Properties predicted by machine learning for possibly hypothetical materials (not first-principles results):

CdZnTeS (R3m), at 300 K
functional: ML-r²SCAN+rVV10
frequency at 50% cumulative lattice thermal conductivity: 34.7 1/cm

TiV2O7 (P-1), at 300 K
functional: ML-r2SCAN
frequency at 50% cumulative lattice thermal conductivity: 75.1 1/cm

ZnCuPt3O8 (R-3m), at 300 K
functional: ML-r²SCAN+U
frequency at 50% cumulative lattice thermal conductivity: 62.3 1/cm

KNaGdTaO5 (P4/nmm), at 300 K
functional: ML-r2SCAN
frequency at 50% cumulative lattice thermal conductivity: 44.3 1/cm

AgCuGaF6 (C2/c), at 300 K
functional: ML-r2SCAN
frequency at 50% cumulative lattice thermal conductivity: 42.7 1/cm

C10H20O6 (P21), at 300 K
functional: ML-r2SCAN
frequency at 50% cumulative lattice thermal conductivity: 49.3 1/cm

Sr2CuFeO3Se (P4/nmm), at 300 K
functional: ML-r2SCAN
frequency at 50% cumulative lattice thermal conductivity: 77.4 1/cm

ZrV2S4 (C2221), at 300 K
functional: ML-r2SCAN
frequency at 50% cumulative lattice thermal conductivity: 62.2 1/cm

h-YInO3, at 300 K
functional: ML-r2SCAN
frequency at 50% cumulative lattice thermal conductivity: 57.2 1/cm

AgCuRuF6 (C2/c), at 300 K
functional: ML-r²SCAN+U
frequency at 50% cumulative lattice thermal conductivity: 37.8 1/cm

Na3AlV2O8 (P21/m), at 300 K
functional: ML-r2SCAN
frequency at 50% cumulative lattice thermal conductivity: 67.5 1/cm

NaAlSi2O6 (C2/c), at 300 K
functional: ML-r2SCAN
frequency at 50% cumulative lattice thermal conductivity: 103 1/cm

BaCa8As6 (Imm2), at 300 K
functional: ML-r²SCAN+rVV10
frequency at 50% cumulative lattice thermal conductivity: 41.2 1/cm

Be6Al2O9 (P-31m), at 300 K
functional: ML-r2SCAN
frequency at 50% cumulative lattice thermal conductivity: 161 1/cm

La2(S2O5)(SO3)2 (Pc), at 300 K
functional: ML-r2SCAN
frequency at 50% cumulative lattice thermal conductivity: 35.5 1/cm

KDySrTe3 (Cmcm), at 300 K
functional: ML-r²SCAN+rVV10
frequency at 50% cumulative lattice thermal conductivity: 36.0 1/cm

FeTaMoO7 (P-1), at 300 K
functional: ML-r²SCAN+U
frequency at 50% cumulative lattice thermal conductivity: 56.5 1/cm

Sr4Y4O11 (R32), at 300 K
functional: ML-r2SCAN
frequency at 50% cumulative lattice thermal conductivity: 54.2 1/cm

Li2InAlSe2S2 (C2), at 300 K
functional: ML-r2SCAN
frequency at 50% cumulative lattice thermal conductivity: 36.9 1/cm

HgInPS (R3m), at 300 K
functional: ML-r²SCAN+rVV10
frequency at 50% cumulative lattice thermal conductivity: 61.9 1/cm

Rb2NaRhF6 (Fm-3m), at 300 K
functional: ML-r2SCAN
frequency at 50% cumulative lattice thermal conductivity: 48.3 1/cm

LiVCoAl (F-43m), at 300 K
functional: ML-r2SCAN
frequency at 50% cumulative lattice thermal conductivity: 135 1/cm

ZnIn2O2Se2 (P1), at 300 K
functional: ML-r²SCAN+rVV10
frequency at 50% cumulative lattice thermal conductivity: 40.5 1/cm

K2CoAlF6 (C2/m), at 300 K
functional: ML-r2SCAN
frequency at 50% cumulative lattice thermal conductivity: 69.2 1/cm

Ba3AlAs3 (Pnma), at 300 K
functional: ML-r²SCAN+rVV10
frequency at 50% cumulative lattice thermal conductivity: 31.8 1/cm

Ba3Sr2Ge5TeO17 (P1), at 300 K
functional: ML-r2SCAN
frequency at 50% cumulative lattice thermal conductivity: 37.2 1/cm

Tl2MnSnS4 (Fd-3m), at 300 K
functional: ML-r²SCAN+rVV10
frequency at 50% cumulative lattice thermal conductivity: 42.6 1/cm

Ca2NiWO6 (Fm-3m), at 300 K
functional: ML-r²SCAN+U
frequency at 50% cumulative lattice thermal conductivity: 91 1/cm

Mg2SnSiAs4 (I-42m), at 300 K
functional: ML-r²SCAN+rVV10
frequency at 50% cumulative lattice thermal conductivity: 42.9 1/cm

PrCoTeO6 (C2), at 300 K
functional: ML-r²SCAN+U
frequency at 50% cumulative lattice thermal conductivity: 72.6 1/cm

K2ZnTe2 (Ibam), at 300 K
functional: ML-r²SCAN+rVV10
frequency at 50% cumulative lattice thermal conductivity: 27.5 1/cm

RbCuSiSe2S (Cmcm), at 300 K
functional: ML-r2SCAN
frequency at 50% cumulative lattice thermal conductivity: 38.0 1/cm